Machine-learning estimates, not calculations

| crystal | functional | remark | work of separation [J/m²] |
|---|---|---|---|
| La(001) deposited on NaTaO3(120) (orthorhombic perovskite structure) | surrogate r2SCAN+rVV10 | this method failed a lab check: a work of adhesion's change between two substrates | 1.47 |
| tetragonal TaO2(101) grown on rhombohedral ZnSnF6(01-12) | surrogate r2SCAN+rVV10 | this method failed a lab check: work of separation | 1.42 |
| P63/mmc RhTe(10-10) on I-42d CuInS2(103) | surrogate r2SCAN+rVV10 | this method failed a lab check: work of separation | 0.63 |
| Fm-3m HoTe(100) on P-42m AgIn5Se8(001) | surrogate r2SCAN+rVV10 | this method failed a lab check: work of separation | 0.88 |
| I4/mmm Pt2Si(100) on P4/mmm FePt(101) | surrogate r2SCAN+rVV10 | - | 3.25 |
| tetragonal CoPt(001) grown on C15 NdPt2(110) | surrogate r2SCAN+rVV10 | - | 3.93 |
| tetragonal Li2CN2(100) grown on cubic PbSe(111) | surrogate r2SCAN+rVV10 | - | 0.24 |
| Fm-3m Ag(100) on Cmme Pb2OClF(010) | surrogate r2SCAN+rVV10 | this method failed a lab check: work of separation | 0.46 |
| bcc W(110) grown on tetragonal Sn(110) | surrogate r2SCAN+rVV10 | - | 3.21 |
| kagome CoSn(10-10) grown on tetragonal CdSiAs2(110) | surrogate r2SCAN+rVV10 | this method failed a lab check: work of separation | 1.98 |
| P63/mmc Ti2AlN(0001) on Pnma HfSi(210) | surrogate r2SCAN+rVV10 | - | 3.9 |
| TiN(001) deposited on TaSi2(0001) (C40 structure) | surrogate r2SCAN+rVV10 | this method has passed no lab check, and failed one on pairs that react | 2.42 |
| MAX-phase Ti2AlN(0001) grown on tetragonal YB4(100) | surrogate r2SCAN+rVV10 | - | 2.99 |
| Fm-3m CoSi2(110) on Fm-3m Li3Sb(110) | surrogate r2SCAN+rVV10 | this method failed a lab check: work of separation | 1.56 |
| orthorhombic BaPd(111) grown on hexagonal InGaO3(10-10) | surrogate r2SCAN+rVV10 | this method failed a lab check: work of separation | 1.63 |
| Fm-3m Au(100) on Pm-3m Po(100) | surrogate r2SCAN+rVV10 | - | 1.28 |
| rhombohedral RbLuS2(0001) grown on GaSe(0001) [P6_3/mmc] | surrogate r2SCAN+rVV10 | - | 0.22 |
| fcc Co(111) grown on orthorhombic Ag3Sn(001) | surrogate r2SCAN+rVV10 | - | 2.47 |
| B2 HoRh(111) grown on monoclinic MoO2(10-1) | surrogate r2SCAN+rVV10 | - | 2.4 |
| tetragonal TiAl3(101) grown on hexagonal K3Sb(10-11) | surrogate r2SCAN+rVV10 | this method failed a lab check: work of separation | 0.98 |
| orthorhombic Pd3Te2(010) grown on cubic RbF(100) | surrogate r2SCAN+rVV10 | this method failed a lab check: work of separation | 0.46 |
| hexagonal MoN(11-20) grown on trigonal GeO2(10-10) | surrogate r2SCAN+rVV10 | this method failed a lab check: work of separation | 3.3 |
| orthorhombic Fe3Al2Si4(001) grown on hcp Er(0001) | surrogate r2SCAN+rVV10 | - | 3.82 |
| Heusler Co2FeGa(100) grown on cubic InP(100) | surrogate r2SCAN+rVV10 | this method failed a lab check: work of separation | 3.12 |
| Pb(001) deposited on Bi2O3(010) (bismite structure) | surrogate r2SCAN+rVV10 | this method failed a lab check: a work of adhesion's change between two substrates | 0.41 |
| orthorhombic Cu3Ge(100) grown on orthorhombic Ag2SeO4(001) | surrogate r2SCAN+rVV10 | this method failed a lab check: work of separation | 1.19 |
| P4/mbm Mo3B2(100) on I4/mmm Y2BiO2(001) | surrogate r2SCAN+rVV10 | - | 2.91 |
| cubic BaSnO3(110) grown on cubic Cs2TeCl6(110) | surrogate r2SCAN+rVV10 | - | 0.78 |
| cubic TaIr3(110) grown on cubic SrTl(111) | surrogate r2SCAN+rVV10 | - | 3.01 |
| orthorhombic V6Si5(011) grown on rhombohedral Ag3AsSe3(11-20) | surrogate r2SCAN+rVV10 | this method failed a lab check: work of separation | 2.23 |
| monoclinic Pd7Se2(001) grown on WC-type MoP(0001) | surrogate r2SCAN+rVV10 | - | 3.88 |
| Zn(0001) deposited on Sr-terminated SrSnO3(010) (orthorhombic perovskite structure) | surrogate r2SCAN+rVV10 | this method failed a lab check: a work of adhesion's change between two substrates | 0.91 |